Estimates from a network trained on simulations for materials that may not exist:

Calculations on the Cu host with H solute at T = 800 K with ML-r2SCAN meta-GGA yield a free energy of solute segregation to grain boundaries of -0.20 eV.

Calculations on P in Ti at 900 K with ML-r2SCAN meta-GGA yield a free energy of solute segregation to grain boundaries of -0.65 eV.

Calculations on the Ni host with Sr solute at T = 550 K with ML-r2SCAN meta-GGA yield a free energy of solute segregation to grain boundaries of -2.20 eV.

Calculations on Fe in Co at 700 K with ML-r2SCAN meta-GGA yield a free energy of solute segregation to grain boundaries of -0.15 eV.

With ML-r2SCAN meta-GGA, we obtain for the Cu host with Te solute at T = 500 K a free energy of solute segregation to grain boundaries of -0.96 eV.

Calculations on the Cu host with Hf solute at T = 900 K with ML-r2SCAN meta-GGA yield a free energy of solute segregation to grain boundaries of -0.82 eV.

With ML-r2SCAN meta-GGA, we obtain for the Cu host with Hg solute at T = 850 K a free energy of solute segregation to grain boundaries of -0.51 eV.

With ML-r2SCAN meta-GGA, we obtain for Bi solute in hcp Co at 700 K a free energy of solute segregation to grain boundaries of -0.95 eV.

With ML-r2SCAN meta-GGA, we obtain for Tl in Ti at 900 K a free energy of solute segregation to grain boundaries of -0.33 eV.

Calculations on the Mo host with Ni solute at T = 400 K with ML-r2SCAN meta-GGA yield a free energy of solute segregation to grain boundaries of -1.24 eV.

With ML-r2SCAN meta-GGA, we obtain for the Pd host with Si solute at T = 850 K a free energy of solute segregation to grain boundaries of -0.92 eV.

With ML-r2SCAN meta-GGA, we obtain for the Ir host with Sb solute at T = 600 K a free energy of solute segregation to grain boundaries of -1.05 eV.